1. Bi₂TeSe₆ in #12: ML-r2SCAN+rVV10 formation energy with spin-orbit coupling -0.13 eV/atom
2. amorphous Zr51Sn28W21 oxide: ML-r2SCAN+rVV10 (remark: a learned potential made the glass) mean coordination of the cations 6.01